Machine-learning estimates, not calculations

Crystal & Functional & Remark & Work of separation [J/m²] \\
\hline
ZrTe$_2$(0001) on HfTe$_5$(010) & ML-predicted r²SCAN+rVV10 & - & 0.24 \\
Ba(110) in contact with V-terminated SrVO$_3$(001) & ML-predicted r²SCAN+rVV10 & this method has passed no lab check, and failed one on pairs that react & 2.14 \\